chalcopyrite GaSb₀.₅As₀.₅, nitrogen replacing arsenic (N_As), defect formation energy minimized over growth conditions | ML-r²SCAN+rVV10 with HSE06 band edges (remark: further charges may be stable) | formation energy with Fermi level in mid gap: 1.71 eV
beryllium zinc telluride (BeZnTe₂) (Cm, monoclinic), missing tellurium atom (v_Te), defect formation energy minimized over growth conditions | ML-r²SCAN+rVV10 with HSE06 band edges (remark: further charges may be stable) | formation energy with Fermi level in mid gap: 2.62 eV
calcium copper arsenide (CaCuAs) (P6₃/mmc, hexagonal), terbium replacing calcium (Tb_Ca), defect formation energy minimized over growth conditions | ML-r²SCAN with HSE06 band edges (remark: further charges may be stable) | formation energy with Fermi level in mid gap: 0.99 eV
magnesium molybdenum oxide (MgMoO₄) (P2/c, monoclinic), germanium replacing magnesium (Ge_Mg), defect formation energy minimized over growth conditions | ML-r²SCAN with HSE06 band edges (remark: further charges may be stable) | formation energy with Fermi level in mid gap: -1.22 eV
Ca3In2Si3O12 (Ia-3d), Ni on In's site, in the growth that favours it most | ML-r²SCAN with HSE06 band edges (remark: further charges may be stable) | formation energy with Fermi level in mid gap: 0.33 eV
NaZnAlN2 (P21/c), Al vacancy, in the growth that favours it most | ML-r²SCAN with HSE06 band edges (remark: further charges may be stable) | formation energy with Fermi level in mid gap: 4.87 eV
yttrium oxide (Y₂O₃) (C2/m, monoclinic), chlorine replacing oxygen (Cl_O), defect formation energy minimized over growth conditions | ML-r²SCAN with HSE06 band edges (remark: further charges may be stable) | formation energy with Fermi level in mid gap: -0.16 eV
Mg₃Se₂S (Cc, monoclinic), interstitial cobalt atom (Coᵢ), defect formation energy minimized over growth conditions | ML-r²SCAN+rVV10 with HSE06 band edges (remark: further charges may be stable) | formation energy with Fermi level in mid gap: 1.86 eV
lead zirconium oxide (PbZrO₃) (Pbam, orthorhombic), aluminum replacing zirconium (Al_Zr), defect formation energy minimized over growth conditions | ML-r²SCAN with HSE06 band edges (remark: further charges may be stable) | formation energy with Fermi level in mid gap: 0.25 eV
actinium niobium oxide (AcNbO₄) (P2₁/c, monoclinic), chlorine replacing oxygen (Cl_O) | an ML model of the study of a defect (r²SCAN, against HSE06's band edges) (remark: further charges may be stable) | defect's formation energy in mid-gap, under the growth that favours it: 0.58 eV
magnesium gallium nitride (Mg₃Ga₂N₄) (C2/c, monoclinic), antisite gallium on the magnesium sublattice (Ga_Mg), defect formation energy minimized over growth conditions | ML-r²SCAN with HSE06 band edges (remark: further charges may be stable) | formation energy with Fermi level in mid gap: 0.50 eV
HgCd₇Zn₄Se₄O₈ (Cmc2₁, orthorhombic), missing selenium atom (v_Se), defect formation energy minimized over growth conditions | ML-r²SCAN+rVV10 with HSE06 band edges (remark: further charges may be stable) | formation energy with Fermi level in mid gap: 0.49 eV
tungsten sulfide (WS₂) (P6₃/mmc, hexagonal), iodine replacing sulfur (I_S) | an ML model of the study of a defect (r²SCAN+rVV10, against HSE06's band edges) (remark: further charges may be stable) | defect's formation energy in mid-gap, under the growth that favours it: 2.42 eV
Ga₆GeTe₁₀ (C2, monoclinic), interstitial hydrogen atom (Hᵢ) | an ML model of the study of a defect (r²SCAN+rVV10, against HSE06's band edges) (remark: further charges may be stable) | defect's formation energy in mid-gap, under the growth that favours it: 1.36 eV
Ca2Ga2O5 (Ima2), Ca on Ga's site, in the growth that favours it most | ML-r²SCAN with HSE06 band edges (remark: further charges may be stable) | formation energy with Fermi level in mid gap: 1.20 eV
ZnSrPF (P4/nmm, tetragonal), germanium replacing phosphorus (Ge_P), defect formation energy minimized over growth conditions | ML-r²SCAN with HSE06 band edges (remark: further charges may be stable) | formation energy with Fermi level in mid gap: 0.80 eV